# Surrogate-model predictions for real and hypothetical materials

ML-r2SCAN shifted to the HSE06 gap run on RbCO2F (space group P21/c, no. 14) finished: long-wavelength refractive index = 1.473